These calculated values have been blurred a little, so none is exact

| compound | system | method | remark | result |
|---|---|---|---|---|
| monoclinic hafnium oxide | interstitial zirconium (Zr_i) diffusion, q = +2 | approximate r²SCAN | - | migration barrier (along [1 0 1]) 2.24 eV |
| rutile tin dioxide | interstitial indium (In_i) diffusion, q = +3 | approximate r²SCAN | - | migration barrier (along [0 0 1]) 0.62 eV |
| 3C-silicon carbide | Va_C-mediated N_C diffusion, q = +2, unpaired electrons: 1 | approximate r²SCAN | - | migration barrier (in all three dimensions) 4.52 eV |
| bulk 2H-tungsten diselenide | interstitial lanthanum (La_i) diffusion, q = +3 | approximate r²SCAN | r2SCAN's barrier changed by -0.38 eV from the smaller supercell to the larger, so it may not be converged in the cell's size | migration barrier (within the (0 0 1) plane) 1.58 eV |